Machine-learning estimates, not calculations

ML-r2SCAN+rVV10 gives the Mg3Sb2(0001)/CdCl2(0001) interface a work of separation of 0.28 J/m².

ML-r2SCAN+rVV10 predicts that the Ta3B2(110)/K2Se(110) interface (remark: this method failed a lab check: work of separation) has a work of separation of 1.04 J/m².

ML-r2SCAN+rVV10 gives the ThN(111)/HfB2(10-11) interface a work of separation of 3.15 J/m².

ML-r2SCAN+rVV10 predicts that I4/mmm Y2BiO2(103) on Pnma LaAsTe(001) (remark: this method failed a lab check: work of separation) has a work of separation of 0.93 J/m².

ML-r2SCAN+rVV10 predicts that the LiBr(100)/TaBO4(110) interface has a work of separation of 0.51 J/m².

ML-r2SCAN+rVV10 gives Ni(111) on OsB2(210) (ruthenium diboride structure) (remark: this method has passed no lab check, and failed one on pairs that react) a work of separation of 3.77 J/m².

ML-r2SCAN+rVV10 gives Fm-3m ZrN(100) on P42/mmc PtS(001) (remark: this method failed a lab check: work of separation) a work of separation of 1.94 J/m².

ML-r2SCAN+rVV10 gives the Cu(100)/FeCo(110) interface a work of separation of 3.56 J/m².